Machine-learning estimates, not calculations

According to estimated r²SCAN+rVV10, Fm-3m Ag(110) on Pm-3m YPd3(110) has a work of separation of 3.2 J/m². At the estimated r²SCAN+rVV10 level, Fm-3m ThP(100) on Pm-3m RbCaF3(100) (remark: this method failed a lab check: work of separation) shows a work of separation of 0.7 J/m². According to estimated r²SCAN+rVV10, ZrTe$_{5}$(010) on top of LiPb(10$\bar{1}$1) has a work of separation of 1 J/m². According to estimated r²SCAN+rVV10, KNbO$_{3}$(010) on top of SiGe(110) has a work of separation of 1.6 J/m². At the estimated r²SCAN+rVV10 level, ThN(111) on top of Rh(111) shows a work of separation of 5.3 J/m². At the estimated r²SCAN+rVV10 level, Im-3m Mo(110) on Fm-3m K2SiF6(110) (remark: this method failed a lab check: work of separation) shows a work of separation of 0.4 J/m². According to estimated r²SCAN+rVV10, WTe$_{2}$(001) on top of YSi(001) has a work of separation of 0.8 J/m². According to estimated r²SCAN+rVV10, hexagonal C(0001) on top of FeAl$_{3}$Si$_{2}$(110) has a work of separation of 0.3 J/m². At the estimated r²SCAN+rVV10 level, body-centered cubic W(100) on top of NbAu$_{2}$(10$\bar{1}$1) shows a work of separation of 4.2 J/m². According to estimated r²SCAN+rVV10, RuAl(110) on top of HfB$_{12}$(110) has a work of separation of 5.3 J/m². According to estimated r²SCAN+rVV10, Zr$_{5}$Al$_{3}$C(0001) on top of Fe$_{3}$Si(111) has a work of separation of 3.8 J/m². According to estimated r²SCAN+rVV10, HoAuSn(110) on top of NaCl(100) has a work of separation of 0.5 J/m². At the estimated r²SCAN+rVV10 level, TiGa$_{3}$(112) on top of hexagonal GaN(11$\bar{2}$0) (remark: this method failed a lab check: work of separation) shows a work of separation of 2.4 J/m². At the estimated r²SCAN+rVV10 level, Pm-3m HoTl(110) on I4/mmm ZrAl3(001) shows a work of separation of 2.2 J/m². According to estimated r²SCAN+rVV10, Cu$_{15}$Si$_{4}$(110) on top of LaZn(110) has a work of separation of 2.8 J/m². At the estimated r²SCAN+rVV10 level, Pm-3m PrB6(111) on Fm-3m Ag(110) shows a work of separation of 1.4 J/m². According to estimated r²SCAN+rVV10, Ar(111) on top of Li$_{2}$CN$_{2}$(101) has a work of separation of 0.1 J/m². According to estimated r²SCAN+rVV10, the Ag(111)/Al-ended LiAlO$_{2}$(101) interface (remark: this method failed a lab check: a work of adhesion's change between two substrates) has a work of separation of 0.9 J/m². According to estimated r²SCAN+rVV10, TiS$_{2}$(0001) on top of BaS$_{3}$(001) has a work of separation of 0.2 J/m². At the estimated r²SCAN+rVV10 level, TaAs(103) on top of Bi(01$\bar{1}$2) shows a work of separation of 0.8 J/m². At the estimated r²SCAN+rVV10 level, VB(010) on top of TlBiS$_{2}$(10$\bar{1}$1) (remark: this method failed a lab check: work of separation) shows a work of separation of 2.3 J/m². At the estimated r²SCAN+rVV10 level, Ti$_{2}$AlN(10$\bar{1}$0) on top of RbHoO$_{2}$(0001) (remark: this method failed a lab check: work of separation) shows a work of separation of 0.5 J/m². At the estimated r²SCAN+rVV10 level, Pd$_{2}$Ge(10$\bar{1}$0) on top of RuSi(110) (remark: this method failed a lab check: work of separation) shows a work of separation of 3.5 J/m². According to estimated r²SCAN+rVV10, Pd$_{4}$S(001) on top of YIr$_{2}$(110) has a work of separation of 4.1 J/m².